ML estimates

* CuGe2NiO6 (#14): ML-r²SCAN ratio of bulk to shear moduli (K/G) 2.10
* Cs3TiAl3Ag2S9 (Imma): ML-r2SCAN+rVV10 ratio of bulk to shear moduli (K/G) 2.26
* BaSrMg6 (P-6m2): ML-r²SCAN ratio of bulk to shear moduli (K/G) 2.44
* Y6AgAu (I4/mmm): ML-r²SCAN ratio of bulk to shear moduli (K/G) 1.81
* GeTiZn (#186): ML-r²SCAN ratio of bulk to shear moduli (K/G) 1.75
* Sr2CaSi2Sn2O12 (Pm): ML-r²SCAN ratio of bulk to shear moduli (K/G) 2.18
* FO3PPb (#1): ML-r2SCAN+rVV10 ratio of bulk to shear moduli (K/G) 1.88
* Bi2Cu2VO4S2 (I4/mmm): ML-r2SCAN+rVV10 ratio of bulk to shear moduli (K/G) 2.01
* B20Ba3Ca2Ga3Lu2 (#4): ML-r²SCAN ratio of bulk to shear moduli (K/G) 1.34
* IrV2 (#227): ML-r²SCAN ratio of bulk to shear moduli (K/G) 2.31
* Ba2Zn2(PO4)2(TeO3) (P21/c): ML-r²SCAN ratio of bulk to shear moduli (K/G) 2.12
* Li2Mg4Ni2O13Pu2 (#2): ML-r2SCAN+U ratio of bulk to shear moduli (K/G) 1.91